Estimated by a model fitted to DFT

ML-predicted HSE06 gives the nearest-neighbour configuration of Ba at a site normally held by Al and Fe at a site normally held by Al in wurtzite AlN (remark: shallow levels aren't counted) a 0/-1 transition level relative to the CBM (downward) of 3.86 eV.